Output of a DFT surrogate for possibly hypothetical materials (not calculations):

- Zn–Si–O glass (46.3 at.% Zn, 2.4 at.% Si and 51.2 at.% O): ML-r²SCAN+rVV10 (remark: a learned potential made the glass) density ρ 5.31 g/cm³